Surrogate-model predictions

compound  functional  remark  work of separation [J/m²]
A15 W(111) on top of trigonal Ac$_2$O$_3$(0001)  ML-estimated r2SCAN+rVV10  this method failed a lab check: work of separation  2.8
hexagonal Cr$_2$AlC(0001) on top of orthorhombic YCuS$_2$(100)  ML-estimated r2SCAN+rVV10  this method failed a lab check: work of separation  2.21
tetragonal NbP(101) on top of trigonal ZrTe$_2$(0001)  ML-estimated r2SCAN+rVV10  -  0.63
hexagonal BaAg$_5$(11-21) on top of cubic LaNi$_2$(100)  ML-estimated r2SCAN+rVV10  -  2.29
cubic CoAl(110) on top of monoclinic Pt$_3$Si(10-1)  ML-estimated r2SCAN+rVV10  -  3.73
L12-ordered CuAu$_3$(100) on top of body-centered cubic Nb(110)  ML-estimated r2SCAN+rVV10  -  4.16
P63/mmc NiAs(10-11) on Pm-3m TbZn(110)  ML-estimated r2SCAN+rVV10  -  2.89
P63/mcm Nb5N6(10-10) on Pmmn Cu3Al(001)  ML-estimated r2SCAN+rVV10  -  2.96